Properties predicted by machine learning for materials that may not exist (not calculations):

AlK7O11W2 in No. 227; ML-DFT-r2SCAN; high-frequency dielectric constant ε∞: 2.73
Cd2O4Se in No. 14; ML-DFT-HSE06; high-frequency dielectric constant ε∞: 3.57
DyFO in No. 129; ML-DFT-HSE06; high-frequency dielectric constant ε∞: 3.18
SrCuCoF6 in C2; ML-DFT-HSE06; high-frequency dielectric constant ε∞: 2.18
CrMgMn3NiO8 in No. 2; ML-DFT-HSE06; high-frequency dielectric constant ε∞: 4.88
ordered Mn2Al0.5In0.5F7 in No. 15; ML-r²SCAN+U and HSE06; high-frequency dielectric constant ε∞: 2.19
Sr3Te2S in P-3m1; ML-r²SCAN and r²SCAN+rVV10; high-frequency dielectric constant ε∞: 5.07
BiF12Na2Rb2Sb in No. 1; ML-DFT-HSE06; high-frequency dielectric constant ε∞: 2.03